Machine-learning estimates, not calculations

According to ML-predicted HSE06, the interstitial Ru atom with charge 0 in HfO2 (P21/c) (monoclinic) has a kinetic barrier to long-range diffusion of 2.62 eV.
According to ML-predicted HSE06, Ge substituting for Si adjacent to an extra Be atom between lattice sites in 4H-SiC (remark: shallow levels aren't counted) has a +2/0 level relative to the VBM of 2.04 eV.